## Ge2 Hf2 Sc1 (P4/mbm)
ML-r2SCAN results
reflectance (450 nm): 45.1 %

## Fe2 Ta1 Ti2 (P4/mbm)
ML-r2SCAN results
reflectance (450 nm): 54.7 %